Machine-learning estimates, not calculations

Within ML-estimated r2SCAN+rVV10, δ-NbN(100) on top of CsPbCl3(100) (remark: this method failed a lab check: work of separation) is found to have a work of separation of 0.65 J/m².
Within ML-estimated r2SCAN+rVV10, CaNb2O6(100) on top of hexagonal GaN(11-20) is found to have a work of separation of 1 J/m².
Within ML-estimated r2SCAN+rVV10, TlBr(110) on top of AlGaAs2(100) [zincblende (110)] is found to have a work of separation of 0.8 J/m².
Within ML-estimated r2SCAN+rVV10, NiB(010) on top of TaB(010) is found to have a work of separation of 4.74 J/m².
Within ML-estimated r2SCAN+rVV10, NbB(010) on top of SrPd5(10-10) is found to have a work of separation of 4.76 J/m².
VP(10-10) on top of AgCl(100) was studied in ML-estimated r2SCAN+rVV10 (remark: this method failed a lab check: work of separation), where its work of separation equals 0.94 J/m².
Within ML-estimated r2SCAN+rVV10, BaPd(010) on top of Pt2Si3(0001) is found to have a work of separation of 1.67 J/m².
Mg(10-11) on top of Bi2Al4O9(100) was studied in ML-estimated r2SCAN+rVV10 (remark: this method failed a lab check: work of separation), where its work of separation equals 1.17 J/m².